Approximate values: calculated results with some random noise added.

The approximate hybrid DFT (HSE06) binding energy E$_{b}$ (isolated defects minus complex) for Fermi energy at the conduction band edge for Sn on In's site next to Sn on In's site in CuAu-I ordered InGaAs2 (P-4m2, an ordered alloy) (remark: Sn_In–Sn_In(+2) can rearrange into a lower defect) is -0.1 eV.
Estimated binding energy E$_{b}$ (isolated defects minus complex) for Fermi level at the host's own trapped hole's level for a defect pair of Y on the Ge site and Si on the Ge site in alpha-quartz germanium oxide (No. 152) (remark: Si_Ge–Y_Ge can rearrange into a lower defect; the host may rearrange around Si_Ge–Y_Ge(+2); Y_Ge can rearrange into a lower defect; the host may rearrange around Y_Ge(+2); a lower state of Y_Ge(+2) may be missing) (approximate hybrid DFT (HSE06)): 0.12 eV.
In the case of a copper divacancy in Cu$_{2}$O (dicopper oxide) (No. 224) (remark: the host may rearrange around v_Cu(0)), the binding energy E$_{b}$ (isolated defects minus complex) for Fermi energy at the valence band edge from approximate hybrid DFT (HSE06) is about 0.12 eV.
According to approximate DFT (r2SCAN), the binding energy E$_{b}$ (isolated defects minus complex) for (Li$_{\mathrm{Ga}}$–Li$_{\mathrm{i}}$)′ formed from Li$_{\mathrm{Ga}}$′′ + Li$_{\mathrm{i}}^{•}$ for Li on Ga's site next to interstitial Li in β-Ga2O3 (C2/m) equals 1.60 eV.
